Neural-network predictions for real and hypothetical materials (not simulated directly):

[ML-r²SCAN+rVV10] PtSe₂ monolayer contacted by In(101): unrelaxed work of separation = 0.56 J/m²
[ML-r²SCAN+rVV10 with HSE06 band edges] AgI(100) contacted by cubic TaN(100), fit 2 (remark: this method failed a lab check): electron barrier = 0.43 eV
[ML-HSE06 hybrid DFT] Y₂GeO₅ in Pnma, point defect Y(Ge) (remark: further charges may be stable): transition level above valence band (0/-1) = 1.04 eV
[ML-r2SCAN meta-GGA] Ga₂BeSiC₃ in Amm2: electronic permittivity = 7.51